Machine-learning estimates, not calculations

ML-predicted HSE06 run on SiC [P63mc], Cd_C with a neighbouring V_C in charge state -2, 4H finished: energy barrier for diffusion (excluding formation) = 4.53 eV
ML-estimated HSE06 run on ZrO2 [P21/c], interstitial antimony diffusion, monoclinic, charge +1 finished: energy barrier for diffusion (excluding formation) = 2.14 eV